Mg$_{7}$VIn$_{2}$Rh$_{9}$ (space group No. 123) | ML-DFT (r2SCAN) | rms Fermi velocity 5.07 ×10⁵ m/s